Learned estimates of DFT results for materials that may not exist (not simulated directly).

Q: What does ML-DFT-r2SCAN give for HfTiNi (I4mm)?
A: The imaginary part of the interband dielectric function at 0.5 eV is 53.

Task: estimate the ML-DFT-r2SCAN result for BaPtAl2 (R-3m).
Answer: imaginary part of the interband dielectric function at 0.5 eV 33